# Surrogate-model predictions for materials that may not exist

Crystal & Functional & Remark & W_ad (capped at 2γ_metal) [J/m²] \\
\hline
AgMg(110) on PtCoO2(01−12) (delafossite structure) & ML-r2SCAN+rVV10 & this method failed a lab check & 2.18 \\
interface between W(110) and MoO₃(100) & ML-r2SCAN+rVV10 & this method failed a lab check & 2.19 \\
interface between Os(0001) and Nb₂C(011̄1) & ML-r2SCAN+rVV10 & this method failed a lab check & 4.77 \\
interface between Nb(110) and W₂C(111) & ML-r2SCAN+rVV10 & this method failed a lab check & 4.43 \\